Neural-network predictions for known or invented materials:

At the ML-hybrid DFT (HSE06) level, Li4Co5Ge3O16 (P2) shows a high-frequency dielectric constant of 4.74. According to ML-r²SCAN+rVV10, ZrSiTe4 (Cmc21) (at 300 K) has a lattice thermal conductivity κ_pure of isotopically pure material of 4.4 W m⁻¹ K⁻¹. At the ML-r²SCAN+rVV10 level, HfSnGe2F16 (P1) shows a shear modulus of 26.1 GPa. At the ML-DFT (r2SCAN) level, Sn3OC3 (Cmmm) shows an unscreened plasma frequency of 4.08 eV. At the ML-hybrid DFT (HSE06) level, Ce2H4Se (R-3m) shows an estimated bandgap of 2.60 eV. At the ML-r²SCAN+rVV10 level, the WO3 (001)/tetragonal BaTiO3 (100) interface (remark: this method failed a lab check) shows an ideal work of separation (W_sep) of 0.70 J/m². According to ML-r²SCAN with HSE06 band edges, ZrH in contact with c-BN (001) (remark: this method failed a lab check) has an E_c − E_F at the interface of 3.14 eV. At the ML-r²SCAN+rVV10 level, amorphous aluminum hafnium zirconium oxide (Al0.38Hf0.34Zr0.28O1.81) (remark: a learned potential made the glass) shows an elastic modulus of 148 GPa. According to ML-DFT (r2SCAN), ZrSrBa2H2O4 (P2_1/c) has an effective hole mass of 3.6 m_0. At the ML-r²SCAN+rVV10 level, Sr8P2Er3 (C2/m) (remark: 4f levels left out) shows an estimated bandgap of 0.00 eV. At the ML-r²SCAN+rVV10 level, amorphous Ge13In16As4Se67 (remark: a learned potential made the glass) shows a ΔE_f of -0.29 eV atom⁻¹. According to ML-r²SCAN+rVV10 with HSE06 band edges, a Sr2PdO3 (001)/HfGeTe4 (010) heterostructure has a valence band lineup (Sr2PdO3 measured from HfGeTe4) of -0.58 eV. According to ML-hybrid DFT (HSE06), the Pb_In defect in In2HgAg2S5 (Cm) (remark: further charges may be stable) has an E(−1/0) - E_VBM of 0.25 eV. According to ML-r²SCAN+rVV10, Fm-3m Pd(110) on Fm-3m ErAs(100) (remark: this method failed a lab check) has an ideal work of separation (W_sep) of 2.94 J/m². At the ML-DFT (r2SCAN) level, In3Al2MgTh2 (P1) shows a bulk modulus B_0 of 72 GPa. According to ML-r²SCAN+rVV10 with HSE06 band edges, a FeNi3 (111) contact on InGaAs2 (001) [zincblende (100)] (remark: this method failed a lab check) has an E_c − E_F at the interface of 0.16 eV. According to ML-r²SCAN+rVV10, the (001) face of Po2SrF12 (P-1) (from the bulk band edges) has an ionisation energy of 9.80 eV. According to ML-r²SCAN+rVV10, the YIr2 (100)/AgScO2 (01-12) interface (remark: this method failed a lab check) has an ideal work of separation (W_sep) of 2.20 J/m². According to ML-RPBE, the (111) face of SnAlIr (F-43m) has a N adsorption energy (RPBE) of 0.85 eV. At the ML-r²SCAN+rVV10 level, the BaSe (100)/Zn2SiO4 (21-31) interface (remark: this method failed a lab check) shows an ideal work of separation (W_sep) of 1.07 J/m². According to ML-hybrid DFT (HSE06), amorphous Si64Ta36 oxide (remark: a learned potential made the glass) has an estimated gap with tail states of 5.25 eV. At the ML-DFT (r2SCAN) level, Pb2Nb3Pr (P63/mmc) shows an electron-phonon resistivity at 300 K of 71 μΩ cm. According to ML-DFT (r2SCAN), Ti7ZrC3N (P-3) (remark: without LO-TO splitting) has a highest Γ-point phonon frequency of 666 cm-1. According to ML-r²SCAN+rVV10, the Pd (100)/SrSi6N8 (100) interface (remark: this method failed a lab check) has an ideal work of separation (W_sep) of 2.55 J/m². According to ML-HSE06+D3, GaAuTe2 (I-42d) has an estimated bandgap of 0.42 eV. According to ML-DFT (r2SCAN), a-Y21.9Si14.4Sc3.6O46.3N13.8 (remark: a learned potential made the glass) has a formation energy E_f of -3.01 eV atom⁻¹. According to ML-r²SCAN+U, CrNbO4 (chromium niobate) (I4_1md) has an effective hole mass of 4.4 m_0. At the ML-DFT (r2SCAN) level, BaSnF6 (barium hexafluorostannate) (Cm) shows a m_e* of 0.71 m_0. At the ML-r²SCAN with HSE06 band edges level, ScAl3 in contact with AlSb (001) (remark: this method failed a lab check) shows an E_c − E_F at the interface of 0.80 eV. According to ML-r²SCAN+rVV10, paired Sn-on-Se and Se-on-Sn antisites in SnSe (tin monoselenide) (Fm-3m) (charge: 0) has a close anti-site pair energy of 2.16 eV. According to ML-DFT (r2SCAN), the (100) surface of Ba4C3O10 (I4/mmm) (from the bulk band edges) has an ionisation energy of 4.98 eV. At the ML model of a dielectric-dependent hybrid + SOC level, SrZr0.25Sn0.75O3/LaAl0.5In0.5O3 on a (001) SrTiO3 substrate (remark: this method failed a lab check) shows a valence band lineup (SrZr0.25Sn0.75O3 measured from LaAl0.5In0.5O3) of -0.52 eV.